# Neural-network predictions for real and hypothetical materials

We ran ML-r2SCAN meta-GGA on the (0001) surface of NaF (P63/mmc) (from the bulk band edges) and found that its IP is 7.75 eV.

When Mn5Co3S9O36(10-1) surface (P21/m, #11) (from the bulk band edges) is calculated with ML-r2SCAN+U, the IP is 7.13 eV.

When Cs2SnI3Cl(031) surface (Immm, #71) (from the bulk band edges) is calculated with ML-r2SCAN+rVV10, the IP is 4.29 eV.

When a (10-10)-oriented surface of Gd2Sc3Rh3O12 (gadolinium scandium rhodium oxide) (P-31m, #162) (from the bulk band edges) is calculated with ML-r2SCAN+U, the IP is 4.55 eV.

We ran ML-HSE06 hybrid DFT on Cd2Co(TeO3)2·4H2O(10-2) surface (P21/c, #14) (from the bulk band edges) and found that its IP is 6.29 eV.

We ran ML-HSE06 hybrid DFT on silver antimony selenide(111) surface (Cccm, #66) (from the bulk band edges) and found that its IP is 5.00 eV.

We ran ML-HSE06 hybrid DFT on Ca2(HF2)(PF6)F2(001) surface (P-1, #2) (from the bulk band edges) and found that its IP is 10.63 eV.

When a (11-1)-oriented surface of potassium pentafluoroantimonate(III) (P21/c, #14) (from the bulk band edges) is calculated with ML-r2SCAN+U, the IP is 6.35 eV.

We ran ML-HSE06 hybrid DFT on Cs2VO2F3(011) surface (Pnma, #62) (from the bulk band edges) and found that its IP is 6.67 eV.

When Y4N2Te3(10-1) surface (P21/c, #14) (from the bulk band edges) is calculated with ML-r2SCAN meta-GGA, the IP is 4.81 eV.

When MgSiOF4(111) surface (Pbcn, #60) (from the bulk band edges) is calculated with ML-HSE06 hybrid DFT, the IP is 10.11 eV.

When a (10-11)-oriented surface of Al3RhO6 (aluminum rhodium oxide) (R-3, #148) (from the bulk band edges) is calculated with ML-r2SCAN meta-GGA, the IP is 6.18 eV.

We ran ML-r2SCAN meta-GGA on LiAlB2O5(100) surface (C2/c, #15) (from the bulk band edges) and found that its IP is 7.53 eV.

We ran ML-r2SCAN+U on the (10-4) surface of Fe3(AsS4)2 (P21/c) (from the bulk band edges) and found that its IP is 5.70 eV.

We ran ML-r2SCAN meta-GGA on a (001)-oriented surface of Zn2Ti3O8 (zinc titanium oxide) (C2/c, #15) (from the bulk band edges) and found that its IP is 7.22 eV.

When a (10-13)-oriented surface of YPdO2 (yttrium palladium oxide) (P63/mmc, #194) (from the bulk band edges) is calculated with ML-r2SCAN meta-GGA, the IP is 4.13 eV.

We ran ML-r2SCAN meta-GGA on manganese(II) sulfate(100) surface (Cmcm, #63) (from the bulk band edges) and found that its IP is 7.89 eV.

When a (110)-oriented surface of Sr3VSb3 (strontium vanadium antimonide) (P21/c, #14) (from the bulk band edges) is calculated with ML-HSE06 hybrid DFT, the IP is 3.36 eV.

We ran ML-r2SCAN meta-GGA on a (001)-oriented surface of BaCaGe (barium calcium germanide) (P-1, #2) (from the bulk band edges) and found that its IP is 2.07 eV.

We ran ML-r2SCAN meta-GGA on the (10-10) surface of La3ZnAlS7 (P63) (from the bulk band edges) and found that its IP is 5.77 eV.

When Sn2GeS4(201) surface (C2/m, #12) (from the bulk band edges) is calculated with ML-r2SCAN meta-GGA, the IP is 5.08 eV.

We ran ML-HSE06 hybrid DFT on gallium selenite(11-20) surface (P63/m, #176) (from the bulk band edges) and found that its IP is 9.02 eV.

We ran ML-HSE06 hybrid DFT on a (01-12)-oriented surface of Mn3CrO6 (manganese chromium oxide) (R-3, #148) (from the bulk band edges) and found that its IP is 5.96 eV.

We ran ML-r2SCAN meta-GGA on the (001) surface of Sr2Si (Pnma) (from the bulk band edges) and found that its IP is 2.44 eV.

We ran ML-HSE06 hybrid DFT on Cr2(PO4)Br(10-3) surface (P21/c, #14) (from the bulk band edges) and found that its IP is 6.53 eV.

When cadmium sulphide(110) surface (F-43m, #216) (from the bulk band edges) is calculated with ML-r2SCAN meta-GGA, the IP is 6.29 eV.

When Sr2AlGeP(10-2) surface (P21/m, #11) (from the bulk band edges) is calculated with ML-HSE06 hybrid DFT, the IP is 3.12 eV.

When a (10-10)-oriented surface of Sc3MnBiS7 (scandium manganese bismuth sulfide) (P63, #173) (from the bulk band edges) is calculated with ML-HSE06 hybrid DFT, the IP is 5.81 eV.

We ran ML-r2SCAN meta-GGA on Rb18Al3Ge3P13(100) surface (P-43m, #215) (from the bulk band edges) and found that its IP is 2.07 eV.

We ran ML-r2SCAN+rVV10 on a (130)-oriented surface of PbIr4S8 (lead iridium sulfide) (C2, #5) (from the bulk band edges) and found that its IP is 5.22 eV.

We ran ML-r2SCAN+rVV10 on a (210)-oriented surface of BaCuInS3 (barium copper indium sulfide) (Pna21, #33) (from the bulk band edges) and found that its IP is 4.49 eV.

When a (100)-oriented surface of Ag2SnTe3 (silver tin telluride) (Cmc21, #36) (from the bulk band edges) is calculated with ML-r2SCAN+rVV10, the IP is 4.96 eV.